Approximate values from a learned model for possibly hypothetical materials

[ML-r2SCAN meta-GGA] ZrSiTe4 (Cmc21): effective hole mass = 0.53 m0
[ML-r2SCAN+rVV10] Cs2AgScI6 (P-3m1): effective hole mass = 1.06 m0